Rough figures, taken from calculations and perturbed at random

cubic scandium oxide [No. 206], V_Sc–N_O pair
functional: approximate DFT-HSE06
binding energy (positive if they attract) (N_O(-1) + v_Sc(-3) → N_O–v_Sc(-4)): -1.7 eV

HfZrO4 [Pc], Al on Hf's site next to Si on Hf's site, an ordered alloy
functional: approximate DFT-HSE06
binding energy (positive if they attract) (Al_Hf(-1) + Si_Hf(0) → Al_Hf–Si_Hf(-1)): 0.99 eV

wurtzite AlN [P63mc], Li on Al's site next to a vacancy of N
functional: approximate DFT-HSE06
binding energy (positive if they attract) (between neutral defects): 5.74 eV

diamond cubic Si [Fd-3m], Se on Si's site next to Sn on Si's site
functional: approximate DFT-HSE06
binding energy (positive if they attract) (Se_Si(+1) + Sn_Si(0) → Se_Si–Sn_Si(+1)): 0.41 eV

2H-molybdenum disulfide [No. 194], V_S–Re_Mo pair
functional: approximate DFT-HSE06
remark: the donor level of Re_Mo is probably too deep
binding energy (positive if they attract) (between neutral defects): 0.89 eV

4H-silicon carbide, P_C–P_C pair
functional: approximate DFT-HSE06
binding energy (positive if they attract) (between neutral defects): 0.17 eV

monoclinic zirconia [No. 14], Ti_Zr–Ca_Zr pair
functional: approximate DFT-HSE06
remark: the host may rearrange around Ca_Zr–Ti_Zr(0); the host may rearrange around Ca_Zr(0)
binding energy (positive if they attract) (between neutral defects): 0.22 eV

cubic diamond (carbon), V_C–B_C pair
functional: approximate DFT-HSE06
binding energy (positive if they attract) (B_C(-1) + v_C(+2) → B_C–v_C(+1)): 2.97 eV

alpha-alumina, V_O–F_O pair
functional: approximate DFT-HSE06
binding energy (positive if they attract) (F_O(+1) + v_O(+2) → F_O–v_O(+3)): -0.76 eV

hafnon (hafnium silicate), B_Si–Al_Si pair
functional: approximate DFT-HSE06
remark: Al_Si–B_Si can rearrange into a lower defect
binding energy (positive if they attract) (Fermi level at the conduction band's bottom): 0.05 eV

β-Ga2O3 [C2/m], Ca on Ga's site next to Zr on Ga's site
functional: approximate DFT-HSE06
binding energy (positive if they attract) (Ca_Ga(0) + Zr_Ga(+1) → Ca_Ga–Zr_Ga(+1)): 0.35 eV

B4 zinc oxide, V_O–Mg_Zn pair
functional: approximate DFT-HSE06
binding energy (positive if they attract) (Fermi level at the valence band's top): -0.25 eV